Neural-network predictions (not first-principles results):

* TiPt on a-SiO2: ML-DFT-r2SCAN (remark: a learned potential made the glass; this method failed a lab check) eWF 4.01 eV
* film of Fe(110) on LaAlO3(10−14): ML-r²SCAN+rVV10 (remark: this method failed a lab check) W_sep 1.74 J m-2
* monoclinic CaMgTaCuO6 [P21]: ML-DFT-HSE06 high-frequency relative permittivity 5.48
* AuRh3 [Pnma]: ML-r²SCAN+rVV10 K0 244 GPa
* trigonal Sn9Mo4Se4S19 [P3]: ML-HSE06+D3 estimated E_gap 0.83 eV
* a-SrO–SiO2–HfO2–MgO (40 mol% SrO, 36 mol% SiO2, 18 mol% HfO2, 6 mol% MgO): ML-r²SCAN+rVV10 (remark: a learned potential made the glass) formation energy per atom -3.31 eV atom⁻¹
* rhombohedral LaTeO4 [R-3m]: ML-r²SCAN+U conduction-band effective mass 1.34 m_0
* two-layer GeS slab: ML-r²SCAN+rVV10 (remark: this method failed a lab check) work of separation W_sep 0.461 J m-2
* a-Si5Sb15Te65Se15 (at.%): ML-r²SCAN+rVV10 (remark: a learned potential made the glass) elastic modulus 18.9 GPa
* rhombohedral Na2Ca2SiTe [R-3m], migration of the Te interstitial, path: the easiest: ML-r²SCAN+rVV10 on a learned potential's paths E_mig 0.62 eV
* rhombohedral TlAsF6 (thallium hexafluoroarsenate) [R-3], (10-11) slab, from the bulk band edges: ML-DFT-HSE06 VBM depth below vacuum 8.89 eV
* orthorhombic MgIrO3 [Cmcm], migration of the Mg interstitial, path: the easiest: ML-r²SCAN on a learned potential's paths E_mig 0.77 eV
* tetragonal In7Bi [I4/mmm]: ML-DFT-r2SCAN formation energy from the elements 0.05 eV atom⁻¹
* NiCl2 [R-3m]: ML-r²SCAN+U+rVV10 (remark: without LO-TO splitting) highest-frequency Γ mode without LO–TO splitting 288 cm-1
* monoclinic TlNi3AgF8 [P21/m]: ML-DFT-HSE06 estimated E_gap 4.19 eV
* Li2SbS3 [P-1], Fe on S's site, in the growth that favours it most: ML-r²SCAN+rVV10 with HSE06 band edges (remark: further charges may be stable) formation energy with the Fermi level at midgap 2.60 eV
* trigonal BaNbSbO6 [P-31c], Cr_{Nb}: ML-DFT-HSE06 (remark: further charges may be stable) ε(0/-1) − Ev 1.94 eV
* monoclinic Mg9ZrPt3Rh5 [C2/m]: ML-DFT-HSE06 estimated E_gap 0.00 eV
* film of Ta(110) on corundum-type Ga2O3(11−20): ML-r²SCAN+rVV10 (remark: this method failed a lab check) W_sep 3.37 J m-2
* CaF2(110) [Fm-3m]/ZrOS(110) [P213] heterostructure: ML-r²SCAN+rVV10 with HSE06 band edges valence band offset (CaF2 relative to ZrOS) -4.02 eV
* tetragonal Rb8ScBi3Pd4F24 [I4/mmm]: ML-DFT-r2SCAN estimated E_gap 0.64 eV
* β-Al1.5In0.5O3/β-Al0.25In0.25Ga1.5O3 on β-Ga2O3(001): an ML model of a dielectric-dependent hybrid + spin-orbit coupling (remark: this method failed a lab check) valence band offset (β-Al1.5In0.5O3 relative to β-Al0.25In0.25Ga1.5O3) -0.29 eV
* BAs(110) [F-43m]/C(100) [Fd-3m]: ML-r²SCAN+rVV10 (remark: this method failed a lab check) W_sep 3.59 J m-2
* triclinic Bi7AlTi16O44 [P1]: ML-r²SCANh estimated E_gap 3.47 eV